Learned estimates of DFT results for possibly hypothetical materials (not calculations).

We ran ML-r2SCAN with hybrid band edges on amorphous Ca2Pr2O5 on a GaN substrate (remark: a learned potential made the glass; this method failed a lab check; 4f levels left out) and found that its CBO (insulator relative to the semiconductor) is 1.3 eV.